Surrogate-model predictions

Calculations on one O atom in an interstitial position directly beside Nb on the Si sublattice in Si2N2O (space group Cmc21) with surrogate HSE06 (remark: shallow levels aren't counted) yield a position of the -2/-3 level above the VBM of 5.65 eV.

With ML-r2SCAN, we obtain for As on the Mg site paired with a Mg vacancy [+1] in MgO (space group Fm-3m) (rock-salt) a diffusion barrier of 2.9 eV.

With surrogate HSE06, we obtain for K on Ga's site next to Ta on Ga's site in beta-Ga2O3 (space group C2/m) a reaction energy gain for K_Ga(-2) + Ta_Ga(+2) → K_Ga–Ta_Ga(0) of 1.74 eV.

Calculations on the first-neighbour pair formed by N at a site normally held by O and Ga on the Be sublattice in alpha-BeO with ML-HSE06 yield a complex binding energy for total charge -2 of -0.16 eV.

Calculations on a complex of substitutional W on the Hf site and an interstitial O atom at nearest-neighbour separation in polar orthorhombic HfO2 with ML-predicted HSE06 yield an energy gain upon W_Hf(-1) + O_i(-2) → W_Hf–O_i(-3) of 0.04 eV.

Calculations on a barium atom occupying a gallium site next to substitutional lutetium on the gallium sublattice in zinc-blende GaP with ML-estimated HSE06 (remark: shallow levels aren't counted) yield a thermodynamic charge transition level (0/-1) from the valence band of 0.55 eV.

Calculations on the nearest-neighbour configuration of one C atom in place of a host Cd atom and Li substituting for Cd in zinc-blende CdTe (space group F-43m) with surrogate HSE06 (remark: shallow levels aren't counted) yield a ε(+1/-1) − E_V of 1.18 eV.

Calculations on P at a site normally held by Ge adjacent to the B_Ge substitutional defect in alpha-quartz GeO2 (space group P3121) with ML-estimated HSE06 (remark: shallow levels aren't counted) yield a transition level above valence band (+1/0) of 1.01 eV.

Calculations on Ta_int carrying total charge +4 in In2O3 (bixbyite) with ML-predicted r2SCAN yield a migration energy of 1.68 eV.

Calculations on a vacancy left by a missing Si atom directly beside the Mn interstitial in silicon with ML-HSE06 yield a binding energy for v_Si(-1) + Mn_i(0) → v_Si–Mn_i(-1) of 2.93 eV.

Calculations on F on O's site next to Mg on Hf's site in HfSiO4 (space group I41/amd) with ML-predicted HSE06 yield an energy gain upon F_O(-1) + Mg_Hf(-2) → F_O–Mg_Hf(-3) of -0.52 eV.

Calculations on the Ga_Zr-Re_Zr complex in monoclinic ZrO2 with ML-predicted HSE06 (remark: shallow levels aren't counted) yield a thermodynamic charge transition level (+2/+1) from the valence band of 2.43 eV.

With estimated HSE06, we obtain for a single Zr atom replacing Y next to Y at a site normally held by O in cubic Y2O3 (remark: shallow levels aren't counted) an energy of the +4/+2 transition above the valence band top of 2.94 eV.

Calculations on Se on O's site next to interstitial N in HfZrO4 (space group Pc) (an ordered alloy) with ML-estimated HSE06 (remark: shallow levels aren't counted) yield a transition level for +7/+5 relative to the VBM of 0.65 eV.

With estimated HSE06, we obtain for P substituting for O paired with Ca on the Sn sublattice at nearest-neighbour distance in rutile SnO2 (remark: shallow levels aren't counted) a +1/-1 ionization level above the VBM of 2.6 eV.

Calculations on the As_O-Ti_Zn pair in wurtzite ZnO (space group P63mc) with ML-predicted HSE06 yield a neutral complex dissociation energy of 2.28 eV.